# Approximate values from a learned model for materials that may not exist (not first-principles results)

[ML-r2SCAN+rVV10] Sc2Fe2I in P6_3/mmc, hexagonal: θ_Debye = 320 K
[ML-r²SCAN] NiPd6Sn2 in Cm, monoclinic: θ_Debye = 258 K
[ML-r²SCAN] RhAl12 in Im-3, cubic: θ_Debye = 545 K
[ML-r²SCAN] BaLaCu2Ge2 in P-3m1, trigonal: θ_Debye = 269 K
[ML-r2SCAN+rVV10] SrCaTe2 in R-3m, rhombohedral: θ_Debye = 234 K
[ML-r²SCAN] MgRh2P2 in P4/nmm, tetragonal: θ_Debye = 342 K
[ML-r²SCAN] Sc3AlC in Pm-3m, cubic: θ_Debye = 666 K
[ML-r²SCAN] Mg8Pt4B in Fd-3m, cubic: θ_Debye = 292 K
[ML-r²SCAN] Sn6Mo3Ir12Ru4Rh9 in I4/mmm, tetragonal: θ_Debye = 400 K
[ML-r²SCAN] SiTaN2 in I4_1/amd, tetragonal: θ_Debye = 548 K
[ML-r2SCAN+rVV10] CuPtS4 in P2/m, monoclinic: θ_Debye = 284 K
[ML-r2SCAN+U] ZrSi3O9 in Cmmm, orthorhombic: θ_Debye = 575 K
[ML-r2SCAN+rVV10] C10H16Li4I2O10 in P-1, triclinic: θ_Debye = 286 K
[ML-r²SCAN] Sr2NiAgAu in P-1, triclinic: θ_Debye = 187 K
[ML-r²SCAN] Sc7HfAg4Ga4 in P-43m, cubic: θ_Debye = 307 K
[ML-r²SCAN] TaNb12Al3 in Pmmm, orthorhombic: θ_Debye = 350 K
[ML-r2SCAN+rVV10] Y12Mg5In4Hg15S4 in I4/m, tetragonal: θ_Debye = 225 K
[ML-r²SCAN] BaHf8P4 in I4/m, tetragonal: θ_Debye = 281 K
[ML-r²SCAN] Zr4AsPAuC in P-3m1, trigonal: θ_Debye = 376 K
[ML-r2SCAN+U] RaCa2Al3Cu2O11 in P2/c, monoclinic: θ_Debye = 502 K
[ML-r²SCAN] YCo4Ag4 in P4_2/nmc, tetragonal: θ_Debye = 265 K
[ML-r²SCAN] HfCrCoIr in Pmmm, orthorhombic: θ_Debye = 350 K
[ML-r2SCAN+U] Ba2MgTiSiNiF14 in P21/c: θ_Debye = 354 K
[ML-r2SCAN+rVV10] NaMgTe in P6_3/mmc, hexagonal: θ_Debye = 205 K